Crystal; Functional; Remark; Unrelaxed work of separation [J/m²]
crystalline Pd3PbC4 on amorphous ZrO2; ML-r2SCAN; a learned potential made the glass; 1.19